# Learned estimates of DFT results for known or invented materials (not simulated directly)

Crystal & Space group & Functional & Remark & Result \\
\hline
a-GeSbTe (atomic ratio Ge:Sb:Te = 23:8:69) & - & ML-r²SCAN+rVV10 & a learned potential made the glass & density 5.53 g/cm3 \\
tetragonal Ca$_4$Sc$_2$Cu$_2$Bi$_2$Sb$_3$ & P4/mbm & ML-DFT (r2SCAN) & - & modulus of rigidity (G) 33.4 GPa \\
Zn$_{0.5}$Mg$_{0.5}$S$_{0.375}$Se$_{0.625}$/In$_{0.5}$Ga$_{0.5}$As$_{0.125}$P$_{0.875}$ heterostructure on a (001) GaAs substrate & - & ML-HSE06+SOC & this method failed a lab check & hole barrier from Zn$_{0.5}$Mg$_{0.5}$S$_{0.375}$Se$_{0.625}$ into In$_{0.5}$Ga$_{0.5}$As$_{0.125}$P$_{0.875}$ -1.13 eV \\
Al$_{0.75}$Ga$_{0.25}$P/In$_{0.4375}$Al$_{0.3125}$Ga$_{0.25}$P heterostructure on a (001) GaAs substrate & - & ML-HSE06+SOC & this method failed a lab check & hole barrier from Al$_{0.75}$Ga$_{0.25}$P into In$_{0.4375}$Al$_{0.3125}$Ga$_{0.25}$P -0.08 eV \\